Machine-learning estimates, not calculations

When cobalt monosilicide (100) on a CuAu(101) substrate is calculated with surrogate r2SCAN+rVV10, the work of separation is 2.85 J m⁻².
When molybdenum monoboride (001) on a Pt3Ge(112) substrate is calculated with surrogate r2SCAN+rVV10, the work of separation is 3.65 J m⁻².
We ran surrogate r2SCAN+rVV10 on tin(100) on an aluminum antimonide (111)B substrate (remark: this method failed a lab check: work of separation) and found that its work of separation is 0.95 J m⁻².
When scandium fluoride (100) on a magnesium oxide (100) substrate is calculated with surrogate r2SCAN+rVV10, the work of separation is 0.38 J m⁻².